Machine-learning estimates (not first-principles results):

We ran ML-DFT-r2SCAN on a-Al26Y7.5La3.2Si2.8O60.6 (remark: a learned potential made the glass) and found that its εs is 11.